Calculated results with some random noise added

Task: estimate the approximate HSE06 result for an Al-for-Si substitution neighboring Si on the C site in 4H-SiC (P63mc) (remark: Al_Si–Si_C(+4) may not be converged).
Answer: transition level above valence band (+4/+1) 0.1 eV

Task: estimate the approximate HSE06 result for Cu on Ga's site next to N on As's site in zinc-blende GaAs (F-43m).
Answer: binding energy (positive if they attract) (Fermi level at the valence band's top) 0.25 eV

Q: What does approximate HSE06 give for a Ta-for-Hf substitution neighboring H in an interstitial position in polar orthorhombic HfO2 (Pca21) (remark: some electrons of Ta_Hf–H_i(-5) may be the host's own)?
A: The transition level above valence band (-3/-5) is 5.82 eV.

Task: estimate the approximate HSE06 result for a Hf-for-Zr substitution neighboring F in an interstitial position in monoclinic ZrO2 (remark: Hf_Zr–F_i can rearrange into a lower defect).
Answer: transition level above valence band (0/-1) 1.29 eV

Q: What does approximate HSE06 give for an As-for-N substitution neighboring a Mn-for-Ga substitution in wurtzite GaN?
A: The binding energy (positive if they attract) (between neutral defects) is 0.93 eV.

Q: What does approximate HSE06 give for an oxygen divacancy in theta-Al2O3 (C2/m)?
A: The binding energy (positive if they attract) (Fermi level at the conduction band's bottom) is 0.08 eV.

Task: estimate the approximate HSE06 result for substitutional Pt neighboring H in an interstitial position in diamond cubic Si.
Answer: binding energy (positive if they attract) (Pt_Si(0) + H_i(+1) → Pt_Si–H_i(+1)) 1.24 eV

Q: What does approximate r2SCAN give for interstitial Pt (Pt_{i}) diffusion in α-quartz SiO2 (q=0)?
A: The migration barrier (along [0 0 1]) is 0.78 eV.